Estimated by a model fitted to DFT

When the As–vacancy pair moving on the C sublattice in diamond-cubic C (charge state -2) is calculated with ML-HSE, the migration barrier is 7.64 eV.
We ran estimated HSE on Mg on In's site next to Ta on In's site in zinc-blende InP (space group F-43m) and found that its binding energy (energy cost of separating the pair) for (Mg_In–Ta_In)⁰ from Mg_In⁻¹ + Ta_In⁺¹ is 0.3 eV.
When the O_C–Cu_i complex in 4H-SiC is calculated with ML-predicted HSE (remark: shallow levels aren't counted), the trap level E_t − E_v (+1/0) is 2.73 eV.
When the Fe_Mg–Y_Mg complex in cubic MgO (space group #225) is calculated with ML-HSE, the binding energy (energy cost of separating the pair) for neutral defects is 1.15 eV.
When the Zn_Zr–Cl_i complex in monoclinic ZrO2 is calculated with ML-HSE, the binding energy (energy cost of separating the pair) for neutral defects is 2.78 eV.
We ran ML-estimated HSE on the Ag_Si–Be_Si complex in c-Si and found that its binding energy (energy cost of separating the pair) for Fermi energy at the conduction band edge is 0.35 eV.
When the Sn_Al–O_i complex in α-Al2O3 (space group #167) is calculated with ML-HSE, the binding energy (energy cost of separating the pair) for (Sn_Al–O_i)⁺¹ from Sn_Al⁺¹ + O_i⁰ is -0.01 eV.
We ran surrogate HSE on the Mo_In–V_In complex in CuAu-I ordered InGaAs2 (chemically ordered alloy) and found that its binding energy (energy cost of separating the pair) for neutral defects is 0.87 eV.
We ran ML-estimated HSE on the I_Se–Fe_i complex in 2H-WSe2 (space group #194) and found that its binding energy (energy cost of separating the pair) for Fermi energy at the valence band edge is -0.91 eV.
We ran surrogate HSE on the Ta_Hf–W_Hf complex in monoclinic HfO2 (space group #14) (remark: shallow levels aren't counted) and found that its trap level E_t − E_v (0/-1) is 4.85 eV.
When the B_Mo–Zn_Mo complex in 2H-MoS2 (space group #194) is calculated with ML-HSE (remark: shallow levels aren't counted), the trap depth E_c − E_t (-1/-2) is 0.78 eV.
We ran ML-estimated r²SCAN on Ru interstitial migration in zinc-blende AlAs (charge state +1) and found that its migration barrier is 0.86 eV.